Approximate values: calculated results with some random noise added.

For Pt hopping between interstitial positions in CdTe (q = 0), the migration barrier (in all three dimensions) expected from approximate HSE06 hybrid DFT is about 0.53 eV.
The approximate HSE06 with spin–orbit coupling result for the segregation energy from the bulk of Al_Si at the a-Ti0.50Si0.50/Si contact (plane 4, site 4, 4 Si neighbours, sample 9) is -1.11 eV.
Modelling Al on Si's site next to Se on Si's site in diamond cubic Si (Fd-3m) with approximate HSE06 hybrid DFT, one finds that the binding energy (positive if they attract) (between neutral defects) is about 1.98 eV.
The entry for the In0.125Al0.125Ga0.75As/In0.4375Al0.5625As0.0625P0.9375 heterojunction, pseudomorphic on GaAs(001) records the approximate HSE06 with spin–orbit coupling electron barrier from the first layer into the second as about 0.15 eV.
System: a Sc dopant on a Si site complexed with a C vacancy in 4H-SiC (P63mc, No. 186); functional: approximate r2SCAN meta-GGA; transition level above valence band (-1/-2): 2.15 eV.
At the approximate r2SCAN+rVV10 level, the unrelaxed work of separation for the single-layer ZrS2/Sn(101) interface is about 0.29 J/m².
Note that the approximate r2SCAN (VASP, relaxed) shift of the electron barrier for P_Si at the a-Ti0.50Si0.50/Si contact (plane 3, site 2, 4 Si neighbours, sample 10) is about -0.30 eV.
The short answer is that the approximate HSE06 hybrid DFT segregation energy (from the interior of Si) for Mg in place of Ge or Si at the interface of Si0.5Ge0.5 on Si(001) (1.69×10¹⁴ per cm²) (remark: the alloy is an ordered stand-in) is -0.5 eV.
The approximate r2SCAN+rVV10 with HSE06 band edges value of the conduction offset (film less substrate) for the HfS2(0001) [P-3m1]/Ba3As2O8(0001) [R-3m] interface is about -4.8 eV.
Question: For Pd hopping between interstitial positions in zinc-blende ZnS (q = 0), what is the migration barrier (in all three dimensions) in approximate HSE06 hybrid DFT? Answer: about 0.64 eV.
Approximate r2SCAN meta-GGA puts the lowest energy found relative to the nearest pair (charge +2, 3.74 Å apart) for Cd on Ga's site next to a vacancy of N in wurtzite GaN (P63mc) at about 1.26 eV.
Applied to an Al dopant on a Si site complexed with a Ge dopant on a Si site in α-quartz SiO2 (P3221, No. 154), approximate PBE0 gives the transition level above valence band (+1/0) as about 0.79 eV.
For In migration by the interstitial mechanism in Ge (Fd-3m, diamond-cubic, charge +1), approximate HSE06 hybrid DFT gives the migration barrier (in all three dimensions) as about 1.22 eV.
In this work, the hole barrier for BeO(10-10) [P63mc] contacted by Ti2AlN(0001) [P63/mmc] (remark: this method failed a lab check: a barrier's change between two metals on one substrate) at the approximate r2SCAN+rVV10 with HSE06 band edges level is about 5.0 eV.
